Machine-learning estimates, not calculations

silicon, Br_Si-Si_i pair; estimated HSE06; association energy for Br_Si(0) + Si_i(0) → Br_Si–Si_i(0) 3.11 eV
4H-SiC [P63mc], nearest-neighbor pair of a Cr interstitial and substitutional Be on the Si sublattice; ML-estimated HSE06; pair binding energy at total charge -1 2.17 eV
HfZrO4 [Pc], Li interstitial in the first coordination shell of La substituting for Hf, an ordered alloy; surrogate HSE06; pair binding energy for a Fermi level at the host's own trapped hole's level -0.02 eV
theta-Al2O3, single Fe interstitial next to Ge on the Al sublattice; ML-estimated HSE06 (remark: shallow levels aren't counted); transition level below conduction band (+4/+3) 6.36 eV
bixbyite In2O3, La-on-In substitution next to substitutional Zr on the In site; surrogate HSE06; binding energy (positive if they attract) (La_In(0) + Zr_In(+1) → La_In–Zr_In(+1)) 0.12 eV
β-Ga2O3, Nb on Ga's site next to Sn on Ga's site; ML-estimated HSE06; binding energy for all-neutral constituents 0.02 eV
YOF, W interstitial in charge state +3, rhombohedral; surrogate r2SCAN; diffusion barrier 1.94 eV
HfO2 [Pca21], complex of substitutional B on the Hf sublattice and Mg in place of one Hf atom; ML-HSE06; defect-pair binding energy for B_Hf(-1) + Mg_Hf(0) → B_Hf–Mg_Hf(-1) 1.5 eV
wurtzite AlN, one Be atom in place of a host Al atom immediately neighbouring a single Ag atom replacing Al; ML-HSE06; neutral binding energy 0.48 eV
rutile SnO2, nearest-neighbor pair of a Ti atom occupying a Sn site and substitutional Se on the O sublattice; ML-predicted HSE06; charge-conserving binding energy for Se_O(+2) + Ti_Sn(0) → Se_O–Ti_Sn(+2) 0.67 eV
monoclinic ZrO2 [P21/c], Ta-on-Zr substitution adjacent to one Ag atom in place of a host Zr atom; estimated HSE06; fixed-charge binding energy for Ag_Zr(0) + Ta_Zr(+1) → Ag_Zr–Ta_Zr(+1) 0.17 eV
α-quartz SiO2, one Li atom in place of a host Si atom directly beside As at a site normally held by Si; estimated HSE06 (remark: shallow levels aren't counted); transition level above valence band (0/-1) 2.85 eV